Estimated by a model fitted to DFT

Formula; Theory; Remark; Result
Fm-3m Ca(110) on Fd-3m C(111); surrogate r²SCAN+rVV10; this method failed a lab check: work of separation; work of interfacial separation 3.1 J/m²
α-Mg3Sb2 (10-11) deposited on orthorhombic germanium selenide (100); surrogate r²SCAN+rVV10; -; work of interfacial separation 0.5 J/m²
cubic SnF3 (100) deposited on cubic silicon (100); surrogate r²SCAN+rVV10; -; work of interfacial separation 1 J/m²
Cmcm LaRh(001) on Fm-3m NaCl(100); surrogate r²SCAN+rVV10; this method failed a lab check: work of separation; work of interfacial separation 0.4 J/m²
tetragonal Zr3Te (101) deposited on cubic cobalt aluminide (110); surrogate r²SCAN+rVV10; -; work of interfacial separation 2.7 J/m²
cubic sodium bromide (110) deposited on double perovskite tricalcium tungstate (10-1); surrogate r²SCAN+rVV10; -; work of interfacial separation 1 J/m²
cubic iron (110) deposited on hexagonal Ru7B3 (11-20); surrogate r²SCAN+rVV10; -; work of interfacial separation 5.1 J/m²
yttrium (0001)/wurtzite-type aluminum nitride (10−10) interface; surrogate r²SCAN+rVV10; this method failed its lab check; work of separation (WoS) 2.7 J/m²